Within ML-HSE06, the (121) surface of scandium orthoaluminate (ScAlO3) [Pnma] (from the bulk band edges) is found to have an ionization potential (IP) of 8.36 eV.